Predictions of a model fitted to DFT for possibly hypothetical materials (not simulated directly)

ML-r²SCAN+rVV10 predicts that the (110) surface of Na2Hf2Se5 (space group Cmce) has a VBM depth below vacuum of 5.2 eV. ML-DFT-r2SCAN predicts that LaTa/a-HfO₂ (remark: a learned potential made the glass; this method failed a lab check) has an effective work function of 3.3 eV.